ML estimates for known or invented materials (not simulated directly)

[ML-r2SCAN] orthorhombic KBaTiTaO₆ (Cmc2₁) (remark: without LO-TO splitting): highest zone-center phonon = 869 cm-1
[ML-r2SCAN] monoclinic HfRhBi (P2₁/c) (remark: without LO-TO splitting): highest zone-center phonon = 199 cm-1
[ML-r2SCAN] triclinic Bi₂As₂O₅S (P1̄) (remark: without LO-TO splitting): highest zone-center phonon = 695 cm-1
[ML-r2SCAN] Zn5In6Se3S11 (R3) (remark: without LO-TO splitting): highest zone-center phonon = 337 cm-1
[ML-HSEsol] tetragonal Cu₂GaBTe₄ (I4̄) (remark: without LO-TO splitting): highest zone-center phonon = 519 cm-1
[ML-r2SCAN] CsGaCr2O8 (C2/m) (remark: without LO-TO splitting): highest zone-center phonon = 1033 cm-1
[ML-r²SCAN+rVV10] monoclinic La₆As₅S (C2/m) (remark: without LO-TO splitting): highest zone-center phonon = 202 cm-1
[ML-r²SCAN+U] orthorhombic MgMn₂Pt₄ (Imma) (remark: without LO-TO splitting): highest zone-center phonon = 276 cm-1
[ML-r²SCAN+U] LiCeP4O12 (C2/c) (remark: without LO-TO splitting): highest zone-center phonon = 1315 cm-1
[ML-r2SCAN] triclinic Sr₅(PO₄)₃F (P1) (remark: without LO-TO splitting): highest zone-center phonon = 1086 cm-1
[ML-r²SCAN+U] monoclinic Ta₃Mn₆Ga₄FeAg₄O₂₄ (C2/c) (remark: without LO-TO splitting): highest zone-center phonon = 775 cm-1
[ML-r2SCAN] NbPO5 (Cc) (remark: without LO-TO splitting): highest zone-center phonon = 1170 cm-1